Estimates, from a fitted model

# ML-estimated Young modulus [gigapascals]; ML-estimated room-temperature thermal conductivity [W m⁻¹ K⁻¹]; ML-estimated hardness H [gigapascals]; ML-estimated characteristic Debye temperature [kelvins]
Cu0.3Ni0.7 is 190 132 2.14 426
Tc-Fe compound Tc0.94Fe0.06 is 340 29.3 5.8 443
In-Al-Bi compound In4.85Al0.15Bi3 is 34 10.7 0.85 120
YbF0.16H1.84 is 90 3.10 4.10 325
H2Se2Sr is 24 2.80 1.06 180
hafnium tungsten carbide Hf0.92W0.08C0.967 is 450 25.6 27.7 550
magnesium germanide MgGe2 is 67 10.7 3.13 302
F6N4SSi7 is 48 5.4 5.9 359
silver metaborate is 48 2.89 4.35 280
Ti0.77Ta0.23C is 500 38.9 31.2 777
zirconium aluminum bismuth carbide Zr2Al0.28Bi0.72C is 190 15.1 5.3 363
niobium tantalum carbide Nb0.01Ta0.99C0.94 (space group Fm-3m) is 507 57 15.9 593
Ni-Cu compound Ni4Cu is 200 139 1.63 439
Ti2Zr3S2N3 is 280 17.8 10.7 551
Mo4Ni0.7Gd1.3Al3C3 is 220 12.1 5.8 413
GaP0.94V0.06O4 is 65 3.54 7.3 399